| crystal | symmetry | system | theory | result |
|---|---|---|---|---|
| Cs6CdS4 | P63mc | at 300 K | ML-r²SCAN+rVV10 | lattice contribution to thermal conductivity in the isotopically pure limit 0.6 W/(m·K) |
| AgBSeS | I212121 | temperature: 300 | ML-DFT (r2SCAN) | direction-averaged phonon thermal conductivity of the isotopically pure crystal at 300 K from the Boltzmann transport equation with r2SCAN 1.0 W/(m·K) |
| BaSrS2 | P4/nmm | at 300 K | ML-r²SCAN+rVV10 | lattice contribution to thermal conductivity in the isotopically pure limit 6 W/(m·K) |
| SrZn15S16 | Pm | at 300 K | ML-DFT (r2SCAN) | lattice contribution to thermal conductivity in the isotopically pure limit 7 W/(m·K) |
| Ca3TaN3 | Cmcm | at 300 K | ML-DFT (r2SCAN) | lattice contribution to thermal conductivity in the isotopically pure limit 6 W/(m·K) |
| Sr10Pb4O17 | R3 | at 300 K | ML-DFT (r2SCAN) | lattice contribution to thermal conductivity in the isotopically pure limit 1.5 W/(m·K) |
| Zn2InAsN4 | Pmn21 | - | ML-DFT (r2SCAN) | direction-averaged phonon thermal conductivity of the isotopically pure crystal at 300 K from the Boltzmann transport equation with r2SCAN 36 W/(m·K) |
| Na3BaCa2Sb3 | Amm2 | at 300 K | ML-r²SCAN+rVV10 | lattice contribution to thermal conductivity in the isotopically pure limit 2.0 W/(m·K) |
| Cs2La6Ti2In2PbS17 | Ima2 | at 300 K | ML-DFT (r2SCAN) | lattice contribution to thermal conductivity in the isotopically pure limit 0.6 W/(m·K) |
| Rb2AuP2 | Cmcm | at 300 K | ML-r²SCAN+rVV10 | lattice contribution to thermal conductivity in the isotopically pure limit 0.7 W/(m·K) |
| GaSi3C3N | Amm2 | - | ML-DFT (r2SCAN) | direction-averaged phonon thermal conductivity of the isotopically pure crystal at 300 K from the Boltzmann transport equation with r2SCAN 186 W/(m·K) |
| SrBi2Si3O9(SeO3) | P213 | temperature: 300 | ML-DFT (r2SCAN) | direction-averaged phonon thermal conductivity of the isotopically pure crystal at 300 K from the Boltzmann transport equation with r2SCAN 1.4 W/(m·K) |
| Tl2Ag2HgZn3As4Se12 | C2 | temperature: 300 | ML-DFT (r2SCAN) | direction-averaged phonon thermal conductivity of the isotopically pure crystal at 300 K from the Boltzmann transport equation with r2SCAN 0.27 W/(m·K) |
| MgY2Se4 | Pnma | - | ML-r²SCAN+rVV10 | direction-averaged phonon thermal conductivity of the isotopically pure crystal at 300 K from the Boltzmann transport equation with r2SCAN 3.0 W/(m·K) |
| CaSn2P2 | P63/mmc | temperature: 300 | ML-r²SCAN+rVV10 | direction-averaged phonon thermal conductivity of the isotopically pure crystal at 300 K from the Boltzmann transport equation with r2SCAN 8 W/(m·K) |
| Mg(NO3)2 | P-3m1 | at 300 K | ML-DFT (r2SCAN) | lattice contribution to thermal conductivity in the isotopically pure limit 4 W/(m·K) |